Neural-network predictions for possibly hypothetical materials

The (010) surface of Gd3Co3Ga (space group Cmcm) was studied in ML-DFT-r2SCAN, where its work function φ equals 2.63 eV.